# Output of a DFT surrogate for known or invented materials (not simulated directly)

We ran ML-r2SCAN+rVV10 on Y$_{6}$Al$_{9}$Ga$_{9}$Ir$_{4}$ (Imm2, no. 44) and found that its predicted bandgap energy is 0.00 eV. When NaLi$_{3}$Tb$_{4}$P$_{16}$O$_{48}$ (P4$_{2}$/mmc, no. 131) is calculated with ML-r2SCAN meta-GGA, the conduction-band effective mass is 0.62 mₑ. When amorphous 27.2Al$_{2}$O$_{3}$-42.4SiO$_{2}$-25.2MgO-5.3Sc$_{2}$O$_{3}$ (mol%) is calculated with ML-r2SCAN meta-GGA (remark: a learned potential made the glass), the predicted band gap (tail states included) is 4.29 eV. We ran ML-RPBE on the (010) surface of Ti2Ni4P3 (Pm) and found that its ΔE_H (RPBE) is -0.71 eV. When a vacancy on the Ca sublattice in CaMg$_{2}$Sb$_{2}$ (P$\bar{3}$m1, no. 164) (at the allowed chemical potentials that minimize its formation energy) is calculated with ML-r2SCAN+rVV10 with HSE06 band edges (remark: further charges may be stable), the midgap formation energy is 0.52 eV. We ran ML-r2SCAN+rVV10 on Na$_{2}$ScSbSe$_{4}$ (R$\bar{3}$m, no. 166) and found that its conduction-band effective mass is 0.63 mₑ. We ran ML-HSE06 with spin–orbit coupling on the In$_{0.1875}$Ga$_{0.8125}$As$_{0.1875}$Sb$_{0.8125}$/In$_{0.4375}$Ga$_{0.5625}$As$_{0.25}$Sb$_{0.75}$ heterojunction, pseudomorphic on InP$_{0.5625}$Sb$_{0.4375}$(110) (remark: this method failed a lab check) and found that its valence band offset of the first layer with respect to the second layer is 0.04 eV. We ran ML-r2SCAN meta-GGA on a (0001) slab of Mg$_{16}$NiTi$_{15}$O$_{48}$ (R3, no. 146) and found that its r²SCAN adsorption energy of H is -1.59 eV. When zinc hexafluorosilicate (ZnSiF$_{6}$) (P$\bar{3}$1c, no. 163) is calculated with ML-r2SCAN meta-GGA, the bulk modulus B$_{0}$ is 55 GPa. When CoRh$_{4}$MgHf$_{2}$ (P4/mmm, no. 123) is calculated with ML-r2SCAN meta-GGA, the enthalpy of formation is -0.77 eV atom⁻¹. When the TaTcTe$_{4}$ homobilayer is calculated with ML-r2SCAN+rVV10 (remark: this method failed a lab check), the work of adhesion (W$_{ad}$) is 0.346 J/m^2. We ran ML-r2SCAN+rVV10 on Pb and S on each other's sites in Pb$_{3}$CdS$_{4}$ (R$\bar{3}$m, no. 166) (charge: 0) and found that its ΔE for site exchange of a nearby atom pair is 3.78 eV. When TiPoO$_{4}$ (P6$_{1}$, no. 169) is calculated with ML-r2SCAN, quasi-harmonic to first order, the α$_{V}$/3 at room temperature (r2SCAN) is 9.1 ppm/K. We ran ML-r2SCAN+rVV10 with HSE06 band edges on a Rh(100) contact to ML BiOI (remark: this method failed a lab check) and found that its Schottky barrier height for electrons is -0.39 eV. We ran ML-HSE06 hybrid DFT on Cd$_{3}$Ti$_{2}$O$_{7}$ (I4/mmm, no. 139) and found that its predicted bandgap energy is 3.06 eV. When a (2$\bar{1}$1) slab of Sc$_{2}$GeS$_{5}$ (P1, no. 1) (from the bulk band edges) is calculated with ML-r2SCAN meta-GGA, the ionization potential is 6.40 eV.